These calculated values have been blurred a little, so none is exact

| Crystal | Symmetry | System | Method | Remark | Result |
|---|---|---|---|---|---|
| zinc-blende SiGe | - | vacancy left by a missing Si atom with C substituting for Si as its nearest neighbour, an ordered alloy | approximate HSE06 | C_Si–v_Si(0) can rearrange into a lower defect; C_Si–v_Si can rearrange into a lower defect | ε(+1/0) − E_V 0.41 eV |
| monoclinic ZrO2 | - | Ca at a Zr site next to Y in place of one Zr atom | approximate HSE06 | the host may rearrange around Ca_Zr–Y_Zr(-1); the host may rearrange around Ca_Zr(0) | binding energy associated with Ca_Zr(0) + Y_Zr(-1) → Ca_Zr–Y_Zr(-1) 0.32 eV |
| bixbyite Sc2O3 | - | complex of a vacancy on the Sc sublattice and the H interstitial at nearest-neighbour separation | approximate HSE06 | - | binding energy, neutral complex from neutral partners 4.9 eV |
| monoclinic HfO2 | - | one Mg atom in place of a host Hf atom with the S_O substitutional defect as its nearest neighbour | approximate HSE06 | Mg_Hf–S_O(+4) may not be converged | binding energy of the complex formed via Mg_Hf(0) + S_O(+4) → Mg_Hf–S_O(+4) 4.52 eV |
| 4H-SiC | P6₃mc, no. 186 | boron atom occupying a carbon lattice site adjacent to a vanadium atom occupying a silicon lattice site | approximate DFT-HSE06 | - | complex binding energy (energy cost of separating the pair) for B_C⁻ + vanadium_Si⁻ ⇌ (B_C-vanadium_Si)²⁻ -0.82 eV |
| wurtzite ZnO | - | Si_Zn substitution beside substitutional Mg on the Zn sublattice | approximate HSE06 | - | charge-conserving binding energy for Mg_Zn(0) + Si_Zn(+2) → Mg_Zn–Si_Zn(+2) 0.13 eV |
| α-Al2O3 | - | carbon in place of one oxygen atom paired with a vacancy on the oxygen site | approximate HSE06 | the host may rearrange around C_O–v_O(-2) | -1/-2 thermodynamic level below the CBM 2.79 eV |
| α-SnO | - | 1NN complex of one H atom in an interstitial position with F at a site normally held by O | approximate HSE06 | - | complex binding energy for total charge 0 0.39 eV |